Estimates from a network trained on simulations:

Calculations on SrHfCoCO<sub>6</sub> (P2<sub>1</sub>, No. 4) with ML-r2SCAN+U yield a longitudinal sound speed of 5.69 km/s.
With ML-r2SCAN, we obtain for Hf<sub>22</sub>Si<sub>6</sub>Mo<sub>3</sub>N<sub>8</sub> (I4mm, No. 107) a longitudinal sound speed of 5.13 km/s.
With ML-r2SCAN+rVV10, we obtain for LiAuCl<sub>4</sub> (C2/c, No. 15) a longitudinal sound speed of 2.60 km/s.
Calculations on YSeGa<sub>3</sub>Ge (I4mm, No. 107) with ML-r2SCAN yield a longitudinal sound speed of 4.23 km/s.
Calculations on O2Ca5 (I-4m2) with ML-r2SCAN yield a longitudinal sound speed of 5.44 km/s.
With ML-r2SCAN, we obtain for SrLa<sub>2</sub>Be<sub>2</sub>IrPd (Amm2, No. 38) a longitudinal sound speed of 3.41 km/s.
Calculations on Ba2GaMg8 (P-6) with ML-r2SCAN yield a longitudinal sound speed of 4.13 km/s.
With ML-r2SCAN, we obtain for Ca<sub>2</sub>ZnIr<sub>2</sub>In<sub>3</sub> (Cm, No. 8) a longitudinal sound speed of 3.56 km/s.
Calculations on Ta<sub>9</sub>Mn<sub>12</sub>V<sub>15</sub>As<sub>2</sub>Pd<sub>2</sub> (P2<sub>1</sub>/m, No. 11) with ML-r2SCAN yield a longitudinal sound speed of 5.12 km/s.
Calculations on Sn<sub>3</sub>Sc<sub>2</sub>O<sub>5</sub>S (P4/mmm, No. 123) with ML-r2SCAN yield a longitudinal sound speed of 5.00 km/s.
Calculations on SrAgSi<sub>2</sub> (Cmcm, No. 63) with ML-r2SCAN yield a longitudinal sound speed of 5.18 km/s.
Calculations on CoSc<sub>2</sub>O<sub>4</sub> (Fd-3m, No. 227) with ML-r2SCAN+U yield a longitudinal sound speed of 7.91 km/s.
With ML-r2SCAN, we obtain for La<sub>3</sub>Zr<sub>2</sub>N<sub>4</sub> (C2/m, No. 12) a longitudinal sound speed of 5.70 km/s.
Calculations on Zr<sub>5</sub>NbRu<sub>6</sub> (Immm, No. 71) with ML-r2SCAN yield a longitudinal sound speed of 5.73 km/s.
With ML-r2SCAN, we obtain for Er6Ti2AgRu51C10 (P4mm) a longitudinal sound speed of 6.01 km/s.
With ML-r2SCAN, we obtain for Ba4RhCu (C2/c) a longitudinal sound speed of 2.19 km/s.